# Properties predicted by machine learning for possibly hypothetical materials (not calculations)

Calculations on La4PAsSe2 in C2 with ML-r²SCAN+rVV10 yield a shear modulus μ of 42.1 GPa.
Calculations on Ba3ReN4H in I4/mcm with ML-DFT (r2SCAN) yield a shear modulus μ of 33.4 GPa.
With ML-r²SCAN+rVV10, we obtain for Sn₈AlNi₁₂Sb₃B₁₂ in No. 1 a shear modulus μ of 63 GPa.
With ML-r²SCAN+rVV10, we obtain for Pu₆HgSe₈ in No. 225 a shear modulus μ of 27.3 GPa.
Calculations on InHf₆N in No. 148 with ML-DFT-PBEsol yield a shear modulus μ of 57 GPa.
With ML-DFT (r2SCAN), we obtain for CaNi9As5 in R-3m a shear modulus μ of 48.3 GPa.
Calculations on Cr2GeSb4O13 in I41/a with ML-r²SCAN+U yield a shear modulus μ of 85 GPa.
With ML-DFT (r2SCAN), we obtain for VTi₂BC₂ in No. 63 a shear modulus μ of 190 GPa.